# Output of a DFT surrogate for materials that may not exist (not simulated directly)

According to ML-r2SCAN, the neutral Va_Th defect in Cu4 Ge1 P2 Th1 (space group P4/nmm, No. 129) (Th-rich) has a formation enthalpy of 3.12 eV.
At the ML-r2SCAN level, the neutral Va_Na defect in Na3 O4 V1 (space group C2/c, No. 15) (Na-rich) shows a formation enthalpy of 4.64 eV.
At the ML-r2SCAN level, the neutral Va_N defect in N3 W2 (space group C2/m, No. 12) (N-rich) shows a formation enthalpy of 2.02 eV.
At the ML-r2SCAN+rVV10 level, a neutral Sn vacancy in Pd6CuSn2 (space group P42/m) (Sn-rich) shows a formation enthalpy of 2.93 eV.
According to ML-r2SCAN, the neutral Va_Y defect in K1 Mg17 Y1 (space group R3m, No. 160) (Y-rich) has a formation enthalpy of 2.36 eV.
According to ML-r2SCAN, the neutral Va_O defect in Bi1 Ir1 Nb1 O8 Ti1 (space group P4mm, No. 99) (O-rich) has a formation enthalpy of 2.92 eV.
At the ML-r2SCAN level, a neutral Sn vacancy in YMnSn (space group P4/nmm) (Sn-rich) shows a formation enthalpy of 3.06 eV.
According to ML-r2SCAN, a neutral Ga vacancy in Ti4Ta2Ga3C3 (space group R-3m) (Ga-rich) has a formation enthalpy of 2.41 eV.
At the ML-r2SCAN+rVV10 level, a neutral S vacancy in Ag4Sr3Mg2Sb2S4 (space group P-3m1) (S-rich) shows a formation enthalpy of 4.69 eV.
At the ML-r2SCAN level, the neutral Va_O defect in O6 Pb2 Sn1 (space group P42/mnm, No. 136) (O-rich) shows a formation enthalpy of 1.90 eV.
According to ML-r2SCAN, the neutral Va_Se defect in Ba1 Ir4 Se8 (space group C2/m, No. 12) (Se-rich) has a formation enthalpy of 2.62 eV.
According to ML-r2SCAN, the neutral Va_O defect in O3 Y2 (space group P-3m1, No. 164) (O-rich) has a formation enthalpy of 6.72 eV.
According to ML-r2SCAN, the neutral Va_Y defect in B2 Ba2 Cl1 O6 Y1 (space group P21/m, No. 11) (Y-rich) has a formation enthalpy of 14.37 eV.
At the ML-r2SCAN+rVV10 level, the neutral Va_Se defect in Pb2 Rb2 Se3 (space group C2/m, No. 12) (Se-rich) shows a formation enthalpy of 2.44 eV.
At the ML-r2SCAN level, the neutral Va_B defect in B1 V2 Zn1 (space group I-42m, No. 121) (B-rich) shows a formation enthalpy of 2.88 eV.
At the ML-r2SCAN+rVV10 level, the neutral Va_Ni defect in As4 In2 Ni1 Sn1 (space group I-42m, No. 121) (Ni-rich) shows a formation enthalpy of 1.32 eV.